Estimated by a model fitted to DFT

compound  method  remark  work of separation [J/m²]
Nb$_5$Ge$_3$(110) grown on HfMo$_2$(110)  surrogate r2SCAN+rVV10  -  5
Im-3m V(110) on P63mc ZnO(10-10)  surrogate r2SCAN+rVV10  this method failed a lab check: work of separation  3
ZnGa$_2$Te$_4$(001) grown on InP(110)  surrogate r2SCAN+rVV10  -  0.8
V$_3$Sb(110) grown on SiO$_2$(100) [P4$_1$2$_1$2]  surrogate r2SCAN+rVV10  this method failed a lab check: work of separation  3.6